Machine-learning estimates for possibly hypothetical materials:

[ML-r2SCAN with HSE06 band edges] BaSiAs2O8 in C2/m, Si vacancy (V_Si), in the growth environment that most promotes this defect (remark: further charges may be stable): E_form (EF at midgap) = 6.02 eV
[ML-r²SCAN] AuPt5Ge in P4/mmm: shear elastic modulus = 53 GPa
[ML-r2SCAN+rVV10] Fr6Sn3Ge2PbBr18 in Fm-3m: electron effective mass = 0.241 mₑ
[ML-r²SCAN] solid solution of aluminum in iridium at a temperature of 600 K: Gibbs free energy of grain boundary segregation = -0.24 eV